Approximate values: calculated results with some random noise added.

For monolayer PtTeS stacked on monolayer MoTe₂ (remark: unreliable, as it has next to no gap), approximate r2SCAN+rVV10 with HSE06 band edges gives the conduction band offset of PtTeS with respect to MoTe₂ as about -1.2 eV.
Density functional theory with approximate r2SCAN+rVV10 with HSE06 band edges puts the conduction band offset of phosphorene with respect to CdI₂ for phosphorene on CdI2 at -0.32 eV.
Method: approximate r2SCAN+rVV10 with HSE06 band edges; property: conduction band offset of phosphorene with respect to PdSe₂; structure: monolayer phosphorene stacked on monolayer PdSe₂; value: 0.23 eV.
Within the approximate r2SCAN+rVV10 with HSE06 band edges approximation, the conduction band offset of PtSSe with respect to MoSe₂ for monolayer PtSSe stacked on monolayer MoSe₂ takes the value -0.2 eV.
Using approximate r2SCAN+rVV10 with HSE06 band edges, we find that the conduction band offset of Mo₀.₂₅W₀.₇₅S₂ with respect to WSTe for monolayer Mo₀.₂₅W₀.₇₅S₂ stacked on monolayer WSTe is about -0.61 eV.
Approximate r2SCAN+rVV10 with HSE06 band edges predicts the conduction band offset of InOCl with respect to BiOCl for InOCl on BiOCl to be about 0.6 eV.
Modelling monolayer PtS₂ stacked on monolayer ZrSeS with approximate r2SCAN+rVV10 with HSE06 band edges, one finds that the conduction band offset of PtS₂ with respect to ZrSeS is about 0.9 eV.
Modelling PbI2 on SbI3 with approximate r2SCAN+rVV10 with HSE06 band edges, one finds that the conduction band offset of PbI₂ with respect to SbI₃ is about -0.2 eV.
In the approximate r2SCAN+rVV10 with HSE06 band edges description of monolayer PtSeTe stacked on monolayer HfSeS (remark: unreliable, as it has next to no gap), the conduction band offset of PtSeTe with respect to HfSeS is 1.3 eV.
The approximate r2SCAN+rVV10 with HSE06 band edges prediction for the conduction band offset of LaOBr with respect to PdS₂ of LaOBr on PdS2 is about 1.90 eV.
The entry for MgCl2 on HfSe2 records the approximate r2SCAN+rVV10 with HSE06 band edges conduction band offset of MgCl₂ with respect to HfSe₂ as about 2.92 eV.
The conduction band offset of SnS₂ with respect to ZrNCl for SnS2 on ZrNCl, according to approximate r2SCAN+rVV10 with HSE06 band edges, is -0.1 eV.
If approximate r2SCAN+rVV10 with HSE06 band edges is used for monolayer Sb₂Te₃ stacked on monolayer BiOI, the resulting conduction band offset of Sb₂Te₃ with respect to BiOI is 0.14 eV.
In the case of WTeSe on BiTeCl (remark: unreliable, as it has next to no gap), the conduction band offset of WTeSe with respect to BiTeCl from approximate r2SCAN+rVV10 with HSE06 band edges is about 1.97 eV.
The approximate r2SCAN+rVV10 with HSE06 band edges prediction for the conduction band offset of SnSb₂Te₄ with respect to Bi₂Te₂S of SnSb2Te4 on Bi2Te2S (remark: unreliable, as it has next to no gap) is about 0.71 eV.
Q: What is the approximate r2SCAN+rVV10 with HSE06 band edges conduction band offset of MoSTe with respect to WSe₂ for monolayer MoSTe stacked on monolayer WSe₂? A: 0.16 eV.
For the conduction band offset of Mg(OH)₂ with respect to PbFI for monolayer Mg(OH)₂ stacked on monolayer PbFI, the approximate r2SCAN+rVV10 with HSE06 band edges value is about 2.63 eV.
Approximate r2SCAN+rVV10 with HSE06 band edges conduction band offset of ZrSe₃ with respect to PtTe₂ for monolayer ZrSe₃ stacked on monolayer PtTe₂ (remark: unreliable, as it has next to no gap): -0.41 eV.
